Output of a DFT surrogate for materials that may not exist.

ordered Rb0.75Cs1.25O (space group P21/c) was studied in ML-r2SCAN shifted to the HSE06 gap, where its long-wavelength refractive index equals 1.85.
Within ML-r2SCAN+U shifted to the HSE06 gap, FeAsO3 (space group Pnma) is found to have a long-wavelength refractive index of 2.40.
Within ML-r2SCAN shifted to the HSE06 gap, Ba5As4O15 (space group P-3m1) is found to have a long-wavelength refractive index of 1.78.
Within ML-r2SCAN shifted to the HSE06 gap, NiBi2SrSe5 (space group Cmcm) is found to have a long-wavelength refractive index of 3.48.
Ca3SeF4 (space group P1) was studied in ML-r2SCAN shifted to the HSE06 gap, where its long-wavelength refractive index equals 1.79.
LaKO3 (space group Pm-3m) was studied in ML-r2SCAN+rVV10 shifted to the HSE06 gap, where its long-wavelength refractive index equals 1.84.
WU3Rb2O12 (space group P-1) was studied in ML-r2SCAN+U shifted to the HSE06 gap, where its long-wavelength refractive index equals 1.97.
C6H12N2O7Te (space group P-1) was studied in ML-r2SCAN+rVV10 shifted to the HSE06 gap, where its long-wavelength refractive index equals 1.74.
Within ML-r2SCAN+rVV10 shifted to the HSE06 gap, ScFr4BrCl7 (space group P4bm) is found to have a long-wavelength refractive index of 1.73.
Within ML-r2SCAN shifted to the HSE06 gap, Na2CsP3O9 (space group P-1) is found to have a long-wavelength refractive index of 1.538.
BaFe2O4 (space group Cmc21) was studied in ML-r2SCAN shifted to the HSE06 gap, where its long-wavelength refractive index equals 1.95.
Within ML-r2SCAN+rVV10 shifted to the HSE06 gap, LaMgCsS3 (space group Cmcm) is found to have a long-wavelength refractive index of 2.05.
VNbMn4O9 (space group P-4m2) was studied in ML-r2SCAN+U shifted to the HSE06 gap, where its long-wavelength refractive index equals 2.17.
Within ML-r2SCAN+U shifted to the HSE06 gap, Sr2TaVO6 (space group I4/m) is found to have a long-wavelength refractive index of 2.11.
KAsOF4 (space group P21/c) was studied in ML-r2SCAN shifted to the HSE06 gap, where its long-wavelength refractive index equals 1.460.
MgLiRbPo2 (space group I-4m2) was studied in ML-r2SCAN+rVV10 shifted to the HSE06 gap, where its long-wavelength refractive index equals 2.38.
Rb2Na4ZnCd3Hg2Sb6 (space group P-1) was studied in ML-r2SCAN+rVV10 shifted to the HSE06 gap, where its long-wavelength refractive index equals 3.56.
Ge14H12O8N4 (space group P-1) was studied in ML-r2SCAN+rVV10 shifted to the HSE06 gap, where its long-wavelength refractive index equals 2.04.
RaTeH (space group R3m) was studied in ML-r2SCAN+rVV10 shifted to the HSE06 gap, where its long-wavelength refractive index equals 2.25.
Within ML-r2SCAN+rVV10 shifted to the HSE06 gap, Au2InPSe4 (space group P1) is found to have a long-wavelength refractive index of 3.08.
Mo6FeInLi2O16 (space group P-1) was studied in ML-r2SCAN+U shifted to the HSE06 gap, where its long-wavelength refractive index equals 2.50.
Ge18H14Cl4N2O6 (space group P-1) was studied in ML-r2SCAN+rVV10 shifted to the HSE06 gap, where its long-wavelength refractive index equals 2.25.
Within ML-r2SCAN+U shifted to the HSE06 gap, CrPu2RbK2Cl14 (space group P2/m) is found to have a long-wavelength refractive index of 1.77.
Within ML-r2SCAN+rVV10 shifted to the HSE06 gap, Cd2KCsSb2 (space group P-3m1) is found to have a long-wavelength refractive index of 3.16.
Within ML-r2SCAN+rVV10 shifted to the HSE06 gap, InCuMgSiTe4 (space group I-4) is found to have a long-wavelength refractive index of 3.04.
Within ML-r2SCAN shifted to the HSE06 gap, H3AsO4 (space group C2/c) is found to have a long-wavelength refractive index of 1.60.
Within ML-r2SCAN shifted to the HSE06 gap, GdPd2O4 (space group C2/c) is found to have a long-wavelength refractive index of 2.75.
PuInNa2I6 (space group R3) was studied in ML-r2SCAN+rVV10 shifted to the HSE06 gap, where its long-wavelength refractive index equals 2.00.
YAgCs2Br4Cl2 (space group I4/mmm) was studied in ML-r2SCAN shifted to the HSE06 gap + SOC, where its long-wavelength refractive index equals 1.81.
CaBaGe10O14F2 (space group Cc) was studied in ML-r2SCAN+U shifted to the HSE06 gap, where its long-wavelength refractive index equals 1.92.
VGaLi4O6 (space group C2) was studied in ML-r2SCAN shifted to the HSE06 gap, where its long-wavelength refractive index equals 2.14.
Within ML-r2SCAN shifted to the HSE06 gap, SnMgLa2O6 (space group P1) is found to have a long-wavelength refractive index of 1.99.